# Learned estimates of DFT results for materials that may not exist

ML-r2SCAN with HSE06 band edges run on Ba6RuO8 [Cmce], Dy on Ru's site (remark: further charges may be stable; 4f levels left out) finished: acceptor level (-1/0) above Ev = 0.81 eV
ML-r2SCAN with HSE06 band edges run on AlCdGaAg2Te5 [No. 15], Ga-on-Te antisite defect (GaTe) (remark: further charges may be stable) finished: acceptor level (-1/0) above Ev = 0.73 eV